Please note that all values here are machine-learned estimates of the indicated method's results, not actual calculations or measurements. Some random noise has been added.

The relaxed work of separation for Sr(111) deposited over 4.4e14 atoms/cm² of chlorine on Al-terminated V2AlC(0001) (remark: not checked against measurements), according to surrogate r²SCAN, is 1.28 J m-2.
Question: For substitutional Zr neighboring the H interstitial in diamond-cubic germanium, what is the complex binding energy (neutral pair from neutral constituents, energy cost of separating the pair) in surrogate HSE06? Answer: 1.59 eV.
For a system consisting of a vacant site bordered by two Sn and two As in substitutional positions in germanium (remark: all defects neutral), the surrogate HSE06 total cluster binding energy is about 4.2 eV.
For the trap binding energy (last interstitial only, all species neutral, positive if trapped) of the Al2V complex in diamond cubic elemental silicon after capturing interstitial hydrogen, surrogate HSE06 yields about 2.0 eV.
Next is Cu(111) deposited over an amount of oxygen equivalent to 3/4 ML on TeO2(101) (remark: not checked against measurements), where surrogate r²SCAN puts the film-substrate work of separation (including relaxation, with the impurity remaining on the surface where it is more stable) at 0.03 J m-2.
With exchange and correlation described by surrogate r²SCAN, the bulk-to-interface transfer energy (dopant energy at the best interface site minus that in the semiconductor) for Hf5Ge3 on Si(110) with germanium substituting for Si at the interface (remark: an idealized interface) is about 0.2 eV.
As for the Re-Cl pair (Re_Mo–Cl_i) in molybdenite (MoS2) (P63/mmc, #194), the binding energy (positive means attraction) for neutral pair from neutral constituents with surrogate HSE06 comes out at 0.52 eV.
